Crystal	Symmetry	Theory	Remark	Result
monoclinic CsZn4B3O9	P2/c	ML-DFT (r2SCAN)	-	speed of sound (transverse waves) 2.42 km/s
monoclinic Ni5FeHf6P3	P2_1/m	ML-DFT (r2SCAN)	-	solar absorptance of an opaque sample 46.2 %
hexagonal CuNi2Mg3As3	P-62m	ML-DFT (r2SCAN)	-	reflectance (λ = 450 nm) 42.1 %
amorphous Co67Fe18Hf10B5	-	ML-DFT (r2SCAN)	a learned potential made the glass	mean number of nearest neighbours 12.4
cubic IrCaBa2O6	Fm-3m	ML-r2SCAN shifted to the HSE06 gap	-	static index of refraction (electronic only) 2.35
rhombohedral Ag3Al2Zr2Ge3Br23	R3c	ML-r2SCAN+SOC	-	valence-band spin-splitting coefficient α 0.1441 eV Å
Mg4HfNb3N8	R-3m	ML-DFT (r2SCAN)	-	Young's modulus (Y) 379 GPa
Ba8In2B	C2/m	ML-DFT (r2SCAN)	-	Debye velocity 1.52 km/s